Surrogate-model predictions

[ML-predicted HSE06] diamond-cubic Ge [Fd-3m], Se on Ge's site next to Sn on Ge's site: fixed-charge binding energy for Se_Ge(+2) + Sn_Ge(0) → Se_Ge–Sn_Ge(+2) = 0.19 eV